# Values estimated by a neural network for real and hypothetical materials

ArAl2As2Se4 (space group C2/m, #12) was studied in ML-HSE06, where its predicted VBM–CBM gap equals 1.18 eV.
amorphous In75Ga18Ge7 oxide was studied in ML-r²SCAN+rVV10 (remark: a learned potential made the glass), where its formation energy equals -1.82 eV per atom.
the amorphous HfSiO4/Ni3Ti interface was studied in ML-r²SCAN (remark: a learned potential made the glass), where its rigid work of separation equals 1.60 J m-2.
Within ML-r²SCAN, Ca3Sc7TaTiO18 (space group P3m1, #156) is found to have a high-frequency dielectric constant of 4.08.
Within ML-r²SCAN, the amorphous Al2O3/crystalline MoNi interface (remark: a learned potential made the glass) is found to have a rigid work of separation of 2.27 J m-2.
U4NbGa5 (space group C2/m) was studied in ML-HSE06, where its predicted VBM–CBM gap equals 0.00 eV.
ScGa3 on ZnSe(001) was studied in ML-r²SCAN with HSE06 band edges (remark: this method failed a lab check), where its Schottky barrier height for electrons equals 0.65 eV.
Pbcn MgNb2O6(100) on P21/c HfO2(11-1) was studied in ML-r²SCAN+rVV10 (remark: this method failed a lab check), where its interface separation energy equals 1.43 J m-2.
PdPtTe3 (space group R-3m, #166) was studied in ML-r²SCAN+rVV10, where its heat of formation equals -0.39 eV per atom.
Within ML-HSE06, melt-quenched amorphous Ge37Se50Te13 (remark: a learned potential made the glass) is found to have a predicted Eg (without band tails) of 1.80 eV.
Within ML-r²SCAN+rVV10 with HSE06 band edges, a 1T-TaS2 contact to monolayer SnS (remark: this method failed a lab check) is found to have a Schottky barrier height for electrons of 1.80 eV.
The H interstitial (H(i)) in Sr2Bi2O7 (space group Imma, #74) was studied in ML-r²SCAN with HSE06 band edges (remark: further charges may be stable), where its transition level ε(+/0) measured from the VBM equals 1.67 eV.
InSn3GeTe5 (space group Cm, #8) was studied in ML-r²SCAN+rVV10, where its predicted VBM–CBM gap equals 0.00 eV.
Within ML-r²SCAN, FeAl2F9 (space group P-3m1, #164) is found to have a predicted VBM–CBM gap of 2.87 eV.
Within ML-r²SCAN, the (210) surface plane of RhAu (space group Pm-3m, #221) is found to have a specific surface energy of 1.60 J m-2.
Within ML-r²SCAN, DyAlO2Se (space group P3m1, #156) is found to have a modulus of rigidity of 70 GPa.
Within ML-r²SCAN, a-Al68B18Co14 (remark: a learned potential made the glass; the modulus is about 15% above a fully relaxed glass's) is found to have an E-modulus of 129 GPa.
Within ML-r²SCAN+U, Mg2Al3Co11Te3O34 (space group P42nm) is found to have a high-frequency dielectric constant of 7.65.
Within ML-r²SCAN+rVV10, amorphous Ge42Te34Se24 (remark: a learned potential made the glass) is found to have a formation energy of -0.03 eV per atom.
BaAl2O3S (space group Imm2) was studied in ML-r²SCANh, where its εs equals 10.4.
Within ML-r²SCAN with HSE06 band edges, Cu on Y's site in Sr2YTaO6 (space group P21/c) (in the growth that favours it most) (remark: further charges may be stable) is found to have a formation energy (EF = Eg/2) of 0.34 eV.
A single zinc impurity atom in Sb (space group R-3m, #166) was studied in ML-r²SCAN+rVV10, where its impurity solution energy relative to its pure element equals 0.57 eV.
CsBaPS4 (space group Pnma) was studied in ML-r²SCAN and r²SCAN+rVV10, where its εs equals 8.5.
Pd(001) bonded to Li-terminated γ-LiAlO2-type LiAlO2(101) was studied in ML-r²SCAN+rVV10 (remark: this method failed a lab check), where its work of interfacial separation per unit area equals 0.86 J m-2.
Within ML-r²SCAN, KSr2TaN3F (space group Amm2, #38) is found to have an εs of 14.3.
Na2AlHf3O8(OH) (space group P-1, #2) was studied in ML-r²SCAN, where its bulk elastic modulus equals 100 GPa.
Within ML-r²SCAN+rVV10, Tl2Bi2CeSe6 (space group C2/m, #12) is found to have an effective mass of a hole (m*h) of 0.77 m₀.
Within ML-r²SCAN+rVV10, melt-quenched amorphous As19Sb12Ge69 (remark: a learned potential made the glass) is found to have a ρ of 5.39 g/cm^3.
melt-quenched amorphous Ge31Te58Se11 was studied in an ML model of a learned potential, where its ρ equals 5.12 g/cm^3.
Within ML-PBEsol, the (10-1) surface plane of Ba2Sn9Sb3 (space group C2/c, #15) is found to have a work function of 3.85 eV.
CaAu2S4 (space group I41/a, #88) was studied in ML-r²SCAN (remark: without LO-TO splitting), where its top zone-centre optical mode equals 374 cm⁻¹.
Within ML-r²SCAN on a learned potential's paths, V(O) migration in CaMoO4 (space group I41/a, #88) (ion charge: -2, path: the easiest) is found to have a migration energy barrier of 0.71 eV.